Task: estimate the ML-r2SCAN meta-GGA result for the (001) surface plane of Y3Cu25Si6Ni2Au3 in C2.
Answer: surface energy 1.39 J/m2